Machine-learning estimates for real and hypothetical materials (not simulated directly):

We ran ML-r2SCAN on the (001) surface of Mg2RuO4 (space group Imma) and found that its surface energy is 1.36 J/m2.
We ran ML-r2SCAN on crystalline V/a-HfSiO4, with 4.5 interfacial O atoms per nm² (remark: a learned potential made the glass; this method failed a lab check) and found that its effective work function is 4.13 eV.